Machine-learning estimates, not calculations

Crystal & Functional & Remark & Result \\
\hline
film of MnIr(112) (P4/mmm) on Hf3Te2(001) (I4/mmm) & ML-estimated r2SCAN+rVV10 & - & separation work 1.29 J m⁻² \\
P4/nmm LaOBr(001) on P42/mnm SnO2(100) & ML-estimated r2SCAN+rVV10 & - & separation work 0.26 J m⁻² \\
film of MgTe2(110) (Pa-3) on SnO2(110) (P42/mnm) & ML-estimated r2SCAN+rVV10 & - & separation work 1.55 J m⁻² \\
film of Ni2Ge(100) (Pnma) on In(001) (I4/mmm) & ML-estimated r2SCAN+rVV10 & - & separation work 2.02 J m⁻² \\
Cmcm HfGe2(010) on Pm-3m YAg(100) & ML-estimated r2SCAN+rVV10 & - & separation work 3.64 J m⁻² \\
film of NaF(100) (Fm-3m) on CaO(100) (Fm-3m) & ML-estimated r2SCAN+rVV10 & - & separation work 0.31 J m⁻² \\
interface between Sc(0001) and IrSi(011) & ML-estimated r2SCAN+rVV10 & this method has passed no lab check, and failed one on pairs that react & ideal work of separation (W_sep) 4.59 J m⁻² \\
film of Na(100) (Im-3m) on K2PtS2(011) (Immm) & ML-estimated r2SCAN+rVV10 & this method failed a lab check: work of separation & separation work 0.35 J m⁻² \\
interface between CuPd(110) and anatase-structured TiO2(001) & ML-estimated r2SCAN+rVV10 & this method failed a lab check: a work of adhesion's change between two substrates & ideal work of separation (W_sep) 1.18 J m⁻² \\
film of Ni3P(101) (I-4) on Mo(110) (Im-3m) & ML-estimated r2SCAN+rVV10 & - & separation work 4.46 J m⁻² \\
Pnma Ca2Ge(001) on Pna21 BeSiN2(010) & ML-estimated r2SCAN+rVV10 & - & separation work 1.38 J m⁻² \\
F-43m BN(110) on R-3m KSmS2(0001) & ML-estimated r2SCAN+rVV10 & - & separation work 0.33 J m⁻² \\
film of Pt2Si(100) (I4/mmm) on SrMoO4(001) (I41/a) & ML-estimated r2SCAN+rVV10 & this method failed a lab check: work of separation & separation work 0.6 J m⁻² \\
film of ZrO2(110) (Fm-3m) on NdAlO3(10-14) (R-3c) & ML-estimated r2SCAN+rVV10 & - & separation work 2.15 J m⁻² \\
interface between Rh(111) and Ta-terminated Ta2N(0001) & ML-estimated r2SCAN+rVV10 & this method has passed no lab check, and failed one on pairs that react & ideal work of separation (W_sep) 6.33 J m⁻² \\
interface between Pd(111) and Ta-terminated tungsten carbide-structured TaN(10−12) & ML-estimated r2SCAN+rVV10 & this method has passed no lab check, and failed one on pairs that react & ideal work of separation (W_sep) 4.86 J m⁻² \\
film of HfIr3(100) (Pm-3m) on TlInS2(10-12) (P63/mmc) & ML-estimated r2SCAN+rVV10 & this method failed a lab check: work of separation & separation work 2.5 J m⁻² \\
Pnma Sr2Si(100) on Pnma Sr2Ge(100) & ML-estimated r2SCAN+rVV10 & - & separation work 1.19 J m⁻² \\
film of Ti2N(110) (P42/mnm) on Ni2B(110) (I4/mcm) & ML-estimated r2SCAN+rVV10 & - & separation work 4.86 J m⁻² \\
film of Al(111) (Fm-3m) on MgSiAs2(001) (I-42d) & ML-estimated r2SCAN+rVV10 & this method failed a lab check: work of separation & separation work 1.18 J m⁻² \\
La(111) on ReB2(10−10) (rhenium diboride structure) & ML-estimated r2SCAN+rVV10 & this method has passed no lab check, and failed one on pairs that react & ideal work of separation (W_sep) 3.54 J m⁻² \\
P4/nmm Bi2OS2(001) on R-3m KPrS2(10-14) & ML-estimated r2SCAN+rVV10 & - & separation work 0.4 J m⁻² \\
film of Rb2P3(001) (Fmmm) on TmNiSb(110) (F-43m) & ML-estimated r2SCAN+rVV10 & - & separation work 0.5 J m⁻² \\
film of HfN(100) (Fm-3m) on TiAl(110) (P4/mmm) & ML-estimated r2SCAN+rVV10 & - & separation work 2.19 J m⁻² \\
V(110) on TaN(10−10) (tungsten carbide structure) & ML-estimated r2SCAN+rVV10 & this method has passed no lab check, and failed one on pairs that react & ideal work of separation (W_sep) 4.52 J m⁻² \\
film of NaI(100) (Fm-3m) on AgSbF6(100) (Ia-3) & ML-estimated r2SCAN+rVV10 & - & separation work 0.62 J m⁻² \\
film of Ta3N5(001) (Cmcm) on Y3GaO6(110) (Cmc21) & ML-estimated r2SCAN+rVV10 & - & separation work 1.67 J m⁻² \\
film of BaAg5(0001) (P6/mmm) on Si(111) (Fd-3m) & ML-estimated r2SCAN+rVV10 & this method failed a lab check: work of separation & separation work 2.21 J m⁻² \\
film of Lu(0001) (P63/mmc) on Sr3SnO(100) (Pm-3m) & ML-estimated r2SCAN+rVV10 & - & separation work 1.68 J m⁻² \\
film of Cr3C2(101) (Pnma) on BaNbO3(100) (Pm-3m) & ML-estimated r2SCAN+rVV10 & - & separation work 2.73 J m⁻² \\
film of Pt(111) (Fm-3m) on MoSe2(0001) (P63/mmc) & ML-estimated r2SCAN+rVV10 & this method failed a lab check: work of separation & separation work 1.25 J m⁻² \\
film of Mo3Te4(01-12) (R-3) on YAg(110) (Pm-3m) & ML-estimated r2SCAN+rVV10 & - & separation work 1.55 J m⁻² \\